{"formula": "rhombohedral B(10-11)/monoclinic Gd3BiO3(001)", "xc": "ML-r²SCAN+rVV10 with HSE06 band edges", "remark": "4f levels left out", "valence band discontinuity ΔEv (positive if higher in B) [eV]": -0.87}
{"formula": "C2/c BiVO4(11-1) on R-3m Bi2Te2S(0001)", "xc": "ML-r²SCAN+rVV10 with HSE06 band edges", "valence band discontinuity ΔEv (positive if higher in BiVO4) [eV]": -1.11}